{"formula": "1L-PdSe2/NiSi2 (111) interface", "xc": "ML-r2SCAN+rVV10 with HSE06 band edges", "remark": "this method failed a lab check", "electron barrier [eV]": 1.0}
{"formula": "1L-PtS2/Ni (100) interface", "xc": "ML-r2SCAN+rVV10 with HSE06 band edges", "remark": "this method failed a lab check", "electron barrier [eV]": 1.3}
{"formula": "1L-MoTe2/Ti (0001) interface", "xc": "ML-r2SCAN+rVV10 with HSE06 band edges", "remark": "this method failed a lab check", "electron barrier [eV]": 0.6}
{"formula": "1L-h-BN/Ag (111) interface", "xc": "ML-r2SCAN+rVV10 with HSE06 band edges", "remark": "this method failed a lab check", "electron barrier [eV]": 2.7}
{"formula": "1L-MoTe2/VS2 interface", "xc": "ML-r2SCAN+rVV10 with HSE06 band edges", "remark": "this method failed a lab check", "electron barrier [eV]": 1.3}
{"formula": "1L-MoSSe (Se side down)/Ti2CCl2 interface", "xc": "ML-r2SCAN+rVV10 with HSE06 band edges", "remark": "this method failed a lab check", "electron barrier [eV]": 1.1}
{"formula": "monolayer MoSi2N4 on Sn(100)", "xc": "ML-r2SCAN+rVV10 with HSE06 band edges", "remark": "this method failed a lab check", "electron barrier [eV]": 0.4}
{"formula": "1L-GaTe/TiC (100) interface", "xc": "ML-r2SCAN+rVV10 with HSE06 band edges", "remark": "this method failed a lab check", "electron barrier [eV]": 0.9}
{"formula": "1L-MoTe2/Ti2CCl2 interface", "xc": "ML-r2SCAN+rVV10 with HSE06 band edges", "remark": "this method failed a lab check", "electron barrier [eV]": 1.0}
{"formula": "1L-PtSe2/Ru (10-10) interface", "xc": "ML-r2SCAN+rVV10 with HSE06 band edges", "remark": "this method failed a lab check", "electron barrier [eV]": 1.3}
{"formula": "1L-PdS2/Ta2Se interface", "xc": "ML-r2SCAN+rVV10 with HSE06 band edges", "remark": "this method failed a lab check", "electron barrier [eV]": 0.4}
{"formula": "1L-BiOI/AuAl2 (111) interface", "xc": "ML-r2SCAN+rVV10 with HSE06 band edges", "remark": "this method failed a lab check", "electron barrier [eV]": -0.6}
{"formula": "1L-BiOCl/Pb (111) interface", "xc": "ML-r2SCAN+rVV10 with HSE06 band edges", "remark": "this method failed a lab check", "electron barrier [eV]": -0.3}
{"formula": "1L-WSi2N4/Mg (0001) interface", "xc": "ML-r2SCAN+rVV10 with HSE06 band edges", "remark": "this method failed a lab check", "electron barrier [eV]": 0.7}
{"formula": "monolayer ZrNCl on NiSi2(110)", "xc": "ML-r2SCAN+rVV10 with HSE06 band edges", "remark": "this method failed a lab check", "electron barrier [eV]": 0.3}
{"formula": "1L-PdS2/Cr (110) interface", "xc": "ML-r2SCAN+rVV10 with HSE06 band edges", "remark": "this method failed a lab check", "electron barrier [eV]": 1.1}
{"formula": "1L-SnO/NiTe2 interface", "xc": "ML-r2SCAN+rVV10 with HSE06 band edges", "remark": "this method failed a lab check", "electron barrier [eV]": 2.1}
{"formula": "1L-TiS3/PtTe interface", "xc": "ML-r2SCAN+rVV10 with HSE06 band edges", "remark": "this method failed a lab check", "electron barrier [eV]": 0.4}
{"formula": "1L-TiS3/Cd (0001) interface", "xc": "ML-r2SCAN+rVV10 with HSE06 band edges", "remark": "this method failed a lab check", "electron barrier [eV]": 0.2}
{"formula": "1L-HfSe2/Cu (110) interface", "xc": "ML-r2SCAN+rVV10 with HSE06 band edges", "remark": "this method failed a lab check", "electron barrier [eV]": 0.2}
{"formula": "monolayer arsenene on CoSi2(110)", "xc": "ML-r2SCAN+rVV10 with HSE06 band edges", "remark": "this method failed a lab check", "electron barrier [eV]": 0.7}
{"formula": "1L-MoSi2N4/RuO2 (110) interface", "xc": "ML-r2SCAN+rVV10 with HSE06 band edges", "remark": "this method failed a lab check", "electron barrier [eV]": 1.5}
{"formula": "1L-GaTe/Ag (111) interface", "xc": "ML-r2SCAN+rVV10 with HSE06 band edges", "remark": "this method failed a lab check", "electron barrier [eV]": 0.4}
{"formula": "monolayer MoSSe (S side down) on MoSi2(110)", "xc": "ML-r2SCAN+rVV10 with HSE06 band edges", "remark": "this method failed a lab check", "electron barrier [eV]": 0.4}
{"formula": "1L-SnS/Re (10-10) interface", "xc": "ML-r2SCAN+rVV10 with HSE06 band edges", "remark": "this method failed a lab check", "electron barrier [eV]": 0.6}
{"formula": "monolayer ZrNCl on Ti2CCl2", "xc": "ML-r2SCAN+rVV10 with HSE06 band edges", "remark": "this method failed a lab check", "electron barrier [eV]": 0.3}
{"formula": "1L-PdSe2/In (001) interface", "xc": "ML-r2SCAN+rVV10 with HSE06 band edges", "remark": "this method failed a lab check", "electron barrier [eV]": 0.7}
{"formula": "1L-MoSe2/Ag (111) interface", "xc": "ML-r2SCAN+rVV10 with HSE06 band edges", "remark": "this method failed a lab check", "electron barrier [eV]": 0.5}
{"formula": "monolayer α-In2Se3 (tetrahedral In down) on Ag(111)", "xc": "ML-r2SCAN+rVV10 with HSE06 band edges", "remark": "this method failed a lab check", "electron barrier [eV]": 0.2}
{"formula": "1L-phosphorene/TaN (100) interface", "xc": "ML-r2SCAN+rVV10 with HSE06 band edges", "remark": "this method failed a lab check", "electron barrier [eV]": 0.4}
{"formula": "1L-arsenene/Co (10-10) interface", "xc": "ML-r2SCAN+rVV10 with HSE06 band edges", "remark": "this method failed a lab check", "electron barrier [eV]": 0.8}
{"formula": "monolayer MoS2 on Ta2Se", "xc": "ML-r2SCAN+rVV10 with HSE06 band edges", "remark": "this method failed a lab check", "electron barrier [eV]": 0.1}